| Compound | Space group | Case | Theory | Remark | Result |
|---|---|---|---|---|---|
| CuMgAlTe3 | Cm | - | ML-r2SCAN | - | Tr(κ_L)/3 of the isotopically pure material at 300 K (BTE, r2SCAN functional) 8 W/(m·K) |
| Cs2BaFe2(CN)8 | P4/mmm | - | ML-r2SCAN | - | electron effective mass m* 4 m_0 |
| calcium selenate (CaSeO4) | Imma | - | ML-r²SCAN+U | - | hole effective mass m_h* 4 m_0 |
| amorphous Sn45In25Mg21Zn9 oxide | - | - | ML-r²SCAN with HSE06's shift | a learned potential made the glass; this method failed a lab check | estimated Tauc gap 2.4 eV |
| amorphous Ta–Ti–O (19.3 at.% Ta, 10.8 at.% Ti and 69.9 at.% O) | - | - | ML-r²SCAN+rVV10 | a learned potential made the glass | elastic modulus (E) 98 GPa |
| cubic FeNi3(111)/cubic La2Hf2O7(110) interface | - | - | ML-r²SCAN+rVV10 with HSE06 band edges | this method failed a lab check | n-type SBH 2.5 eV |
| Sn2Hg | I4/mmm | - | ML-r2SCAN | - | bulk modulus B_0 48 GPa |
| interface of NaTaO3 with CaHfO3, strained to Na0.5Ag0.5SbO3 (001) | - | - | an ML model of a dielectric-dependent hybrid + SOC | this method failed a lab check | barrier height for electrons going from NaTaO3 to CaHfO3 2.3 eV |
| Ta | Im-3m | dilute Ba solute | ML-r2SCAN | - | solution enthalpy referenced to the pure solute element 5.0 eV |
| Ni5Cu7 | P-3m1 | (01-11) slab | ML-r2SCAN | - | work function Φ 4.8 eV |
| Cr2Se2IBr | P3m1 | (01-13) slab | ML-r²SCAN+rVV10 | - | surface energy per unit area 0.5 J/m² |
| Zn0.375Cd0.625S/In0.1875Al0.8125As on GaAs(001) | - | - | ML-HSE06 + SOC | this method failed a lab check | barrier height for electrons going from Zn0.375Cd0.625S to In0.1875Al0.8125As 0.6 eV |
| AuHf7O16 | P1 | - | ML-HSE06 | - | estimated E_gap 1.8 eV |
| P4/nmm ThOTe(001) on P-3m1 Ge2As2Te5(0001) | - | - | ML-r²SCAN+rVV10 with HSE06 band edges | - | barrier height for holes going from ThOTe to Ge2As2Te5 -0.6 eV |
| NiAl(110)–single-layer WS2 interface | - | - | ML-r²SCAN+rVV10 | - | work per unit area to rigidly separate the interface 0.6 J/m² |
| interface of β-(In0.125Ga0.875)2O3 with β-Al0.25In0.25Ga1.5O3, strained to β-Al0.75Ga1.25O3 (001) | - | - | an ML model of a dielectric-dependent hybrid + SOC | this method failed a lab check | barrier height for electrons going from β-In0.25Ga1.75O3 to β-Al0.25In0.25Ga1.5O3 0.2 eV |